Estimates, from a fitted model

# ML-estimated lattice constant a [ångströms]; ML-estimated Debye temperature θ_D [K]; ML-estimated atomic volume Ω [Å³]; ML-estimated bulk modulus [GPa]; ML-estimated room-temperature thermal conductivity [W/(cm K)]
Ni2.25Pd0.75Al2S2 (No. 166) is 5.794, 320, 14.55, 107, 0.123
AgCe2GeH4O9 (No. 132) is 6.56, 350, 11.35, 83, 0.0227
P4/mmm CHf2PrP2 is 3.835, 370, 17.80, 141, 0.130
Ce2K3C4O12F (No. 194) is 6.128, 390, 13.32, 60, 0.0171
P-62m Gd6FeAs2 is 8.31, 210, 25.8, 56, 0.0278
Al4BeYb2F2 (No. 139) is 4.168, 390, 16.52, 80, 0.075
Nb2Zr4O (No. 227) is 10.64, 260, 18.57, 149, 0.059
Nb2SiGeIr2 (No. 122) is 6.84, 350, 15.42, 231, 0.056